ML-r²SCAN+rVV10 predicts that the Bi (0001)–CoSi (110) (FeSi structure) interface (remark: this method failed a lab check) has a contact angle θ of 0 °.
ML-r²SCAN+rVV10 gives AuNF₂ in #65 a mean acoustic wave velocity of 1.3 km s⁻¹.